Approximate values: calculated results with some random noise added.

The approximate hybrid DFT (HSE06) result for the migration barrier for 3D diffusion of N migration by the interstitial mechanism in ZnTe (F-43m, zinc-blende, charge 0, unpaired electrons: 1) (remark: The search reached its limit of time before it had tried every likely hop, so a lower path is likelier than usual) is about 1.16 eV.
The approximate DFT (r2SCAN) result for the migration barrier for 3D diffusion of silver hopping between interstitial positions in diamond-cubic C (q = 0, unpaired electrons: 3) (remark: If the spin changes on the way, to 1 unpaired electrons, the barrier in r2SCAN could be as low as 4.51 eV; If the spin changes on the way, to 1 unpaired electrons, the barrier in HSE06 could be as low as 4.36 eV) is 5.7 eV.
We consider niobium-vacancy-assisted migration of niobium-site molybdenum in bcc Nb, for which the approximate DFT (r2SCAN) migration barrier for 3D diffusion is about 1.27 eV.
The [0 0 1] migration barrier that approximate DFT (r2SCAN) assigns to As migration by the interstitial mechanism in Si2N2O (Cmc21, orthorhombic, charge -1) is 0.89 eV.
We report the approximate hybrid DFT (HSE06) migration barrier for 3D diffusion for Zn migration by the interstitial mechanism in LaAlO3 (R-3c, rhombohedral, charge +2) as 0.5 eV.
